Machine-learning estimates, not calculations

According to surrogate HSE06, Sc at a Si site paired with interstitial H in 4H-SiC in P63mc (remark: shallow levels aren't counted) has a ε(0/-2) above the valence band maximum of 2.62 eV. According to ML-HSE, the complex formed by interstitial vanadium and interstitial H in monoclinic HfO2 in P21/c (remark: shallow levels aren't counted) has a (3+/2+) level relative to the valence band maximum of 2.89 eV. According to surrogate HSE06, the Mn_Al-Al_i complex in 2H-AlN (remark: shallow levels aren't counted) has a transition level above valence band (+1/0) of 4.54 eV. At the estimated HSE06 level, the first-neighbour pair formed by the Sc-on-Zr substitution and the Si-on-O substitution in monoclinic ZrO2 (remark: shallow levels aren't counted) shows a E(-2/-3) − E_VBM of 3.64 eV. At the estimated HSE06 level, the N_O-K_i complex in alpha-Al2O3 in R-3c (remark: shallow levels aren't counted) shows a ε(+2/+1) above the valence band maximum of 1.05 eV. At the ML-HSE06 level, a nearest-neighbor pair of yttrium at a gallium site and phosphorus in place of one oxygen atom in beta-Ga2O3 (remark: shallow levels aren't counted) shows a transition level above valence band (0/-1) of 2.75 eV. According to ML-estimated HSE06, a complex of a Nb_Si substitution and sulfur at an oxygen site in α-quartz SiO2 in P3221 (remark: shallow levels aren't counted) has a +2/+1 charge-state transition energy above the VBM of 0.59 eV. According to ML-estimated HSE06, Ba on Zn's site next to P on O's site in InGaZnO4 in P2/m (an ordered alloy) (remark: shallow levels aren't counted) has a position of the +3/+1 level above the VBM of 1.6 eV.